Ga<sub>2</sub>AsP (100) [zincblende (110)] covered by ThOS (001) | ML-r2SCAN+rVV10 with HSE06 band edges | valence band offset ΔE<sub>v</sub> (positive if lower in Ga<sub>2</sub>AsP) -1.7 eV
Gd<sub>2</sub>Ti<sub>2</sub>O<sub>7</sub> (110) covered by CaZn<sub>2</sub>P<sub>2</sub> (0001), fit 2 | ML-r2SCAN+rVV10 with HSE06 band edges (remark: 4f levels left out) | valence band offset ΔE<sub>v</sub> (positive if lower in Gd<sub>2</sub>Ti<sub>2</sub>O<sub>7</sub>) 3.4 eV
cubic C (100) covered by Ca<sub>3</sub>GeO (001) | ML-r2SCAN+rVV10 with HSE06 band edges | valence band offset ΔE<sub>v</sub> (positive if lower in C) 1.6 eV
F-43m GaP(110) on P-3m1 SrZn2As2(10-11) | ML-r2SCAN+rVV10 with HSE06 band edges | valence band offset ΔE<sub>v</sub> (positive if lower in SrZn<sub>2</sub>As<sub>2</sub>) -0.9 eV
MgGeN<sub>2</sub> (010) covered by SrWO<sub>4</sub> (101) | ML-r2SCAN+rVV10 with HSE06 band edges | valence band offset ΔE<sub>v</sub> (positive if lower in MgGeN<sub>2</sub>) -1.8 eV
SiO<sub>2</sub> (001) (I-42d) covered by LaScO<sub>3</sub> (001) | ML-r2SCAN+rVV10 with HSE06 band edges | valence band offset ΔE<sub>v</sub> (positive if lower in SiO<sub>2</sub>) 1.9 eV
YOF (0001) covered by SrSe (100), fit 2 | ML-r2SCAN+rVV10 with HSE06 band edges | valence band offset ΔE<sub>v</sub> (positive if lower in YOF) 2.8 eV
F-43m GaAs(110) on I4/mmm Ba2HfS4(001) | ML-r2SCAN+rVV10 with HSE06 band edges | valence band offset ΔE<sub>v</sub> (positive if lower in Ba<sub>2</sub>HfS<sub>4</sub>) 1.3 eV
P (010) covered by ZnSiAs<sub>2</sub> (110) | ML-r2SCAN+rVV10 with HSE06 band edges | valence band offset ΔE<sub>v</sub> (positive if lower in P) -0.6 eV
P-3m1 MgO2H2(0001) on Ibam SiS2(100) | ML-r2SCAN+rVV10 with HSE06 band edges | valence band offset ΔE<sub>v</sub> (positive if lower in SiS<sub>2</sub>) 1.4 eV
ilmenite-type CaSnO<sub>3</sub> (0001) covered by PbTe (111) | ML-r2SCAN+rVV10 with HSE06 band edges | valence band offset ΔE<sub>v</sub> (positive if lower in CaSnO<sub>3</sub>) 3.3 eV
NbRuSb (110) covered by Si<sub>2</sub>N<sub>2</sub>O (100) | ML-r2SCAN+rVV10 with HSE06 band edges | valence band offset ΔE<sub>v</sub> (positive if lower in NbRuSb) -2.4 eV